# Approximate values from a learned model for possibly hypothetical materials

Calculations on CsNiAsO4 (space group R-3) with ML-r2SCAN+U shifted to the HSE06 gap yield a direct absorption at 589 nm of 0.0 per μm. Calculations on K$_4$Se$_6$SiSn (space group P1) with ML-r²SCAN yield a minimum lattice thermal conductivity of 0.330 W/(m K). With ML-r²SCAN, we obtain for BaNi$_{28}$P$_8$ (space group Immm) a rms Fermi velocity of 1.89 ×10⁵ m/s. With ML-r²SCAN, we obtain for HfNiInSn (space group F-43m) an interband ε2 (1.5 eV) of 21.2.